# Learned estimates of DFT results for real and hypothetical materials (not first-principles results)

When O₇Pb₂Sb₂ (space group #12) is calculated with ML-r2SCAN, the hole Frohlich coupling is 4.
We ran ML-r2SCAN on Ir₄ScZr₃ (space group #47) and found that its resistivity times mean free path along best axis is 6.4 ×10⁻¹⁶ Ω m².
We ran ML-r2SCAN on CaPZn (space group #139) and found that its wavelength (dip in reflectance) is 585 nm.
We ran ML-r2SCAN+rVV10 on N₂SeZr₂ (space group #139) and found that its density is 5.7 g/cm³.